SrZnS2 (Cmc21), (010) surface; ML-r2SCAN+rVV10; surface energy: 0.65 J/m2
SrC₁₈(0001) surface (P6̄2m); ML-r2SCAN+rVV10; surface energy: 0.28 J/m2
GaSiO2 (P1); ML-HSE06; estimated band gap: 0.15 eV
AgSrO₂ (C2/m); ML-HSE06 with spin-orbit coupling where it matters, over all directions; mean electron mass: 0.83 m_e
AlAgKF₆ (C2); ML-r2SCAN; hole mass: 19.0 m_e
Pt₂KSe₃ (R3̄m); ML-r2SCAN; electronic permittivity: 9.1
V₃PaO₁₀ (P4/n); ML-r2SCAN+rVV10 (remark: without LO-TO splitting); top optical phonon: 996 cm-1
Sr₃SeO₆ (R3̄); ML-r2SCAN; bulk modulus: 105 GPa
amorphous Ge43Sn6Se51; ML-r2SCAN+rVV10 (remark: a learned potential made the glass); Young's modulus: 29.3 GPa
MgCaGeF₈ (C2/m), fluorine self-interstitial; ML-HSE06 (remark: further charges may be stable); transition level above valence band (0/-1): 3.05 eV
amorphous Si₀.₅₉₅Al₀.₄₀₅O₁.₂₄N₀.₃₇; an ML model of a learned potential; density: 2.66 g/cm³
ZrNCl monolayer/HfSiS; ML-r2SCAN+rVV10 with HSE06 band edges (remark: this method failed a lab check); electron barrier: 0.30 eV
interface between Rh(111) and monazite-type LaPO₄(001); ML-r2SCAN+rVV10 with HSE06 band edges; electron barrier: 3.67 eV
AuCeF₈ (P2₁/m); ML-r2SCAN+rVV10; mean electron mass: 10.9 m_e
interface between Cr(110) and Ga₂O₃(112̄0) (corundum type); ML-r2SCAN+rVV10 (remark: this method failed a lab check); work of separation: 2.81 J/m²
Ta₃IrO₉(101̄0) surface (P6₃), from the bulk band edges; ML-r2SCAN+U; ionization energy: 6.72 eV